Estimates, from a fitted model

For each compound: ML-estimated stiffness coefficient C11 [GPa]; ML-estimated tensile modulus [gigapascals]
NiAu3: 196 105
europium fluorobromide: 89 59
Tb₅Eu₃O₁₂: 226 171
Y₀.₉Zr₀.₁: 73 61
Mn0.05Rh0.95: 394 353
NaS₃Br: 22.6 18.2
Ru₂BaSi₂ (I4/mmm): 183 124
Pt₀.₈Cu₀.₂: 324 203